Approximate values: calculated results with some random noise added.

In the case of the junction between Al0.5Ga0.5Sb and In0.875Ga0.125As0.75Sb0.25 on a (110) Al0.375Ga0.625Sb substrate, the Ev(Al0.5Ga0.5Sb) - Ev(In0.875Ga0.125As0.75Sb0.25) from approximate HSE06+SOC is about -0.04 eV.
Approximate HSE06+SOC predicts the Ev(Hg0.375Mg0.625Se0.0625Te0.9375) - Ev(CdTe) for the junction between Hg0.375Mg0.625Se0.0625Te0.9375 and CdTe on a (001) CdTe substrate to be about -0.08 eV.
Approximate HSE06+SOC puts the Ev(In0.0625Ga0.9375P0.5625Sb0.4375) - Ev(In0.5Al0.3125Ga0.1875P) for In0.0625Ga0.9375P0.5625Sb0.4375/In0.5Al0.3125Ga0.1875P on GaAs(001) at about 1.07 eV.
In this work, the Ev(KTa0.25Sb0.75O3) - Ev(CaZrO3) for the junction between KTa0.25Sb0.75O3 and CaZrO3 on a (001) SrTiO3 substrate at the approximate dielectric-dependent hybrid+SOC level is -0.49 eV.
Turning to the junction between SrHf0.5Ge0.5O3 and PbZr0.5Ti0.5O3 on a (001) SrHf0.5Ge0.5O3 substrate, the approximate dielectric-dependent hybrid+SOC Ev(SrHf0.5Ge0.5O3) - Ev(PbZr0.5Ti0.5O3) amounts to about -1.4 eV.
[approximate HSE06+SOC] The Ev(MgS0.3125Se0.125Te0.5625) - Ev(In0.4375Ga0.5625P0.3125Sb0.6875) for the junction between MgS0.3125Se0.125Te0.5625 and In0.4375Ga0.5625P0.3125Sb0.6875 on a (110) GaSb substrate is about -1.3 eV.
Within the approximate dielectric-dependent hybrid+SOC approximation, the Ev(β-Al0.75In0.25GaO3) - Ev(β-Al0.25Ga1.75O3) for β-Al0.75In0.25GaO3/β-Al0.25Ga1.75O3 on β-Al0.25In0.25Ga1.5O3(−201) (remark: this method failed a lab check: barrier for holes) takes the value about 0.21 eV.
Modelling the junction between GaAs0.9375P0.0625 and Al0.9375Ga0.0625As on a (001) GaAs substrate with approximate HSE06+SOC, one finds that the Ev(GaAs0.9375P0.0625) - Ev(Al0.9375Ga0.0625As) is about 0.90 eV.
Turning to the junction between CdTe and Hg0.5625Mg0.4375Te on a (001) CdTe substrate, the approximate HSE06+SOC Ev(CdTe) - Ev(Hg0.5625Mg0.4375Te) amounts to -0.3 eV.
The approximate HSE06+SOC result for the Ev(CdS0.5Te0.5) - Ev(InAs0.6875Sb0.3125) of the junction between CdS0.5Te0.5 and InAs0.6875Sb0.3125 on a (110) CdS0.5Te0.5 substrate (remark: a layer has next to no gap) is -0.8 eV.
Applied to the junction between InAs0.6875Sb0.3125 and In0.375Ga0.625As0.0625Sb0.9375 on a (001) InAs0.6875Sb0.3125 substrate (remark: a layer has next to no gap), approximate HSE06+SOC gives the Ev(InAs0.6875Sb0.3125) - Ev(In0.375Ga0.625As0.0625Sb0.9375) as about -0.36 eV.
The entry for the junction between Al0.0625Ga0.9375As and Al0.375Ga0.625As on a (001) GaAs substrate records the approximate HSE06+SOC Ev(Al0.0625Ga0.9375As) - Ev(Al0.375Ga0.625As) as 0.1 eV.
Using approximate dielectric-dependent hybrid+SOC, we find that the Ev(β-Al0.25Ga1.75O3) - Ev(β-AlGaO3) for the junction between β-Al0.25Ga1.75O3 and β-AlGaO3 on a (010) β-Al0.25Ga1.75O3 substrate (remark: this method failed a lab check: barrier for holes) is about 0.3 eV.
Our approximate HSE06+SOC estimate of the Ev(AlAs0.625Sb0.375) - Ev(In0.8125Al0.1875As) for AlAs0.625Sb0.375/In0.8125Al0.1875As on GaP0.25Sb0.75(001) is about 0.03 eV.
